Estimates from a network trained on simulations:

the Ni<sub>2</sub>Si/4H-SiC(000-1) interface was studied in ML-r²SCAN with HSE06 band edges (remark: this method failed a lab check), where its barrier height Φ<sub>Bn</sub> equals 1.3 eV. the Zr<sub>2</sub>Pd/Si(110) interface, with Ti segregated at the interface was studied in ML-r²SCAN with HSE06 band edges (remark: this method failed a lab check), where its barrier height Φ<sub>Bn</sub> equals 0.3 eV. Within ML-r²SCAN with HSE06 band edges, the RhSi/6H-SiC(000-1) interface (remark: this method failed a lab check) is found to have a barrier height Φ<sub>Bn</sub> of 1.3 eV. Ta3B4 on AlGaN2(0001) was studied in ML-r²SCAN with HSE06 band edges (remark: this method failed a lab check), where its barrier height Φ<sub>Bn</sub> equals 2.3 eV. the ErSi/c-BN(001) interface was studied in ML-r²SCAN with HSE06 band edges (remark: this method failed a lab check; 4f levels left out), where its barrier height Φ<sub>Bn</sub> equals 3.4 eV. the Nb<sub>3</sub>Te/ZnO(000-1) interface was studied in ML-r²SCAN with HSE06 band edges (remark: this method failed a lab check), where its barrier height Φ<sub>Bn</sub> equals 0.2 eV. Within ML-r²SCAN with HSE06 band edges, the Ta<sub>5</sub>Sb<sub>4</sub>/InAs(001) interface (remark: this method failed a lab check) is found to have a barrier height Φ<sub>Bn</sub> of -0.3 eV. the Co<sub>2</sub>Si/Si(001) interface, with Sn segregated at the interface was studied in ML-r²SCAN with HSE06 band edges (remark: this method failed a lab check), where its barrier height Φ<sub>Bn</sub> equals 0.5 eV. Within ML-r²SCAN with HSE06 band edges, Ti3AlC2 on Ga2AsSb(001) (remark: this method failed a lab check) is found to have a barrier height Φ<sub>Bn</sub> of 0.0 eV. the YSe/AlGaN<sub>2</sub>(10-10) interface was studied in ML-r²SCAN with HSE06 band edges (remark: this method failed a lab check), where its barrier height Φ<sub>Bn</sub> equals 1.6 eV. Within ML-r²SCAN with HSE06 band edges, the Y<sub>5</sub>Sn<sub>3</sub>/CdS(0001) interface (remark: this method failed a lab check) is found to have a barrier height Φ<sub>Bn</sub> of -0.4 eV. Within ML-r²SCAN with HSE06 band edges, the TiAl<sub>2</sub>/AlN(000-1) interface (remark: this method failed a lab check) is found to have a barrier height Φ<sub>Bn</sub> of 1.7 eV.